Source of all values: a machine-learned model estimating the named method's output, not calculations or measurements. Some random noise has been added.

With ML-predicted HSE06, the pair binding energy for Mn at an interstitial site and a single Cd atom replacing Ge in adjacent positions in the Ge lattice (remark: all defects neutral) is 1.9 eV.
The interstitial binding energy (relative to the existing neutral cluster and a distant neutral interstitial, positive if bound) for the defect in germanium made by adding the Ag_i defect to a cluster of one C substituted next to a vacancy, according to ML-predicted HSE06, is 4.39 eV.
In the ML-predicted r2SCAN description of P substituting for Si at the interface that Si(111) forms with TiB2 (AlB2 type) (remark: an idealized interface), the segregation energy (negative when the best interface site is more stable than a site inside the semiconductor) is -0.9 eV.
We consider an extra Ru atom between lattice sites at the plane of contact between Mo3Si and Si(110) (remark: an idealized interface), for which the ML-predicted r2SCAN interface segregation energy (lowest-energy interface site minus semiconductor bulk site) is -2.19 eV.
Modelling a dopant-vacancy complex of composition Be3BiV in germanium (remark: all defects neutral) with ML-predicted HSE06, one finds that the overall binding energy is 3.55 eV.
As for one Cr atom in an interstitial position at the interface of TiPt3 (relaxed from COD 1539263) on Si(001) (remark: an idealized interface), the interface segregation energy with ML-predicted r2SCAN comes out at -1.4 eV.
For the bulk-to-interface transfer energy (dopant energy at the best interface site minus that in the semiconductor) of an interstitial Zr atom at the junction of Hf2Cu (relaxed from COD 1524980) and Si(110) (remark: an idealized interface), ML-predicted r2SCAN yields about -1.9 eV.
With the ML-predicted r2SCAN+rVV10 functional, the relaxed work of separation for the interface between Fe(110) and Al-ended LiAlO2(101) (γ-LiAlO2 structure) containing 2.4 Zr atoms per square nanometre (remark: this method failed a lab check: a work of adhesion's change between two substrates) works out to 2.0 J/m2.
Checked the ML-predicted HSE06 neutral-pair binding energy for the 1NN complex of an extra Ta atom between lattice sites with one Bi atom in place of a host Ga atom in β-Ga2O3 and got about 0.94 eV.
For the Sb-on-Si substitution in the first coordination shell of the Sr-on-Ge substitution in SiGe, ordered as zinc blende (the real alloy is random), the ML-predicted HSE06 pair binding energy (energy of the isolated neutral defects minus that of the neutral pair) is 1.5 eV.
Using ML-predicted HSE06, we find that the total association energy (energy released when the vacancy and all dopants come together, all species neutral) for the BGa3V complex in germanium is 1.6 eV.
The energy of segregation (dopant at the optimal interface site minus dopant in the semiconductor) for an interstitial Ag atom at the interface of SiGe(110) with an overlayer of Ca (remark: an idealized interface), according to ML-predicted r2SCAN, is about -2.2 eV.
As for the interface between Cr(110) and Ta-ended TaN(0001) (tungsten carbide structure) containing 6.7e14 atoms/cm² of Cl (remark: this method has passed no lab check, and failed one on pairs that react), the work of adhesion (energy per area to part the interface into relaxed surfaces, leaving the impurity where the energy is lower) with ML-predicted r2SCAN+rVV10 comes out at 0.6 J/m².
For the Nb interstitial located at the Si(001)/amorphous Lu0.8Ti0.2O1.6 boundary (remark: an idealized interface; a learned potential made the glass), ML-predicted r2SCAN gives the segregation energy per atom (most stable interface position minus a position inside the semiconductor) as 0.3 eV.
